Formula & Theory & Remark & Mass density ρ_m [g/cm3] \\
\hline
amorphous Ta–As–S (24 at.% Ta, 34 at.% As and 42 at.% S) & ML-r2SCAN+rVV10 & a learned potential made the glass & 5.85 \\
Zr–Ta–Si glass (69 at.% Zr, 11 at.% Ta and 20 at.% Si) & ML-r²SCAN & a learned potential made the glass & 7.09 \\
amorphous In–Te (41 at.% In and 59 at.% Te) & ML-r2SCAN+rVV10 & a learned potential made the glass & 5.72 \\
amorphous Sb31Ge4Se58Te7 & ML-r2SCAN+rVV10 & a learned potential made the glass & 5.13 \\